Y6SbAs2S3 (space group R-3m) | ML-r2SCAN+rVV10 | G-modulus 55 GPa
tetragonal Zn3MnSc4 (space group P4/mmm, no. 123) | ML-DFT-r2SCAN | G-modulus 44 GPa
rhombohedral Ga2Ni7Sr3 (space group R-3m, no. 166) | ML-DFT-r2SCAN | G-modulus 40 GPa
C8H14N2O9 (space group P21) | ML-r2SCAN+rVV10 | G-modulus 9 GPa
monoclinic Cu3TiCr (space group Cc, no. 9) | ML-r2SCAN+U | G-modulus 59 GPa
orthorhombic GaAu4Cu (space group Amm2, no. 38) | ML-DFT-r2SCAN | G-modulus 21 GPa
rhombohedral CsB4S6 (space group R-3, no. 148) | ML-DFT-r2SCAN | G-modulus 7 GPa
orthorhombic MnY4N5 (space group Cmcm, no. 63) | ML-DFT-r2SCAN | G-modulus 109 GPa